| compound | symmetry | case | method | result |
|---|---|---|---|---|
| BaGe(NbO4)2 | C2/m, no. 12 | - | ML-HSE | ion-clamped dielectric constant 3.22 |
| SmCoN2 | Im-3m | (110) surface | ML-r²SCAN | surface energy σ 1.22 J/m2 |